crystal & functional & interface energy [J/m²] \\
\hline
Si(001) with a Pt₃Zn overlayer & ML-r²SCAN & -1.66 \\
c-BN(110) with a TaSi₂ overlayer & ML-r²SCAN & 4.03 \\
AlP(001) with a Pt₂Si overlayer & ML-r²SCAN & 0.71 \\
c-BN(001) with a Re₂P overlayer & ML-r²SCAN & 4.42 \\
WB on InP(110) & ML-r²SCAN & 1.78 \\
ZnTe(001) with a MgGa₂ overlayer & ML-r²SCAN & 0.14 \\
c-BN(110) with a NbPt₂ overlayer & ML-r²SCAN & 3.95 \\
Ge(110) with a PdGa₅ overlayer & ML-r²SCAN & 0.51 \\
AlN(0001) with a VRh overlayer & ML-r²SCAN & 1.85 \\
β-Ga₂O₃(100) with a HfIr₃ overlayer & ML-r²SCAN & 0.51 \\
ZnO(0001̄) with a NbB overlayer & ML-r²SCAN & -0.51 \\
Cd₂SeTe(110) with a Rh₂Sn overlayer & ML-r²SCAN & 0.77 \\
H-terminated diamond(110) with a V₂B₃ overlayer & ML-r²SCAN & 2.34 \\
HfRh3 on CdS(0001) & ML-r²SCAN & 0.25 \\
AlGaN₂(0001̄) with a ScPt₃ overlayer & ML-r²SCAN & 1.44 \\
AlGaSb₂(110) with a Ti₂Pd₃ overlayer & ML-r²SCAN & 0.17 \\
Gd5Si3 on β-Ga2O3(-201) & ML-r²SCAN & -4.43 \\
AlN(0001) with a C₄₉-TiSi₂ overlayer & ML-r²SCAN & 2.02 \\
HfRu on β-Ga2O3(-201) & ML-r²SCAN & -1.35 \\
InAs(001) with a ScNi overlayer & ML-r²SCAN & -0.53 \\
In₂AsP(001) with a Ni₂B overlayer & ML-r²SCAN & 1.10 \\
3C-SiC(110) with a TiIr₃ overlayer & ML-r²SCAN & 1.97 \\
AlGaN₂(0001̄) with a RhPb₂ overlayer & ML-r²SCAN & 2.01 \\
Ga₂AsP(110) with a NbCrN overlayer & ML-r²SCAN & 0.58 \\